Properties predicted by machine learning for real and hypothetical materials (not first-principles results).

ML-DFT (r2SCAN) predicts that the (10-17) surface of Al2SbSe [R3m] has a surface energy per unit area of 0.40 J m-2.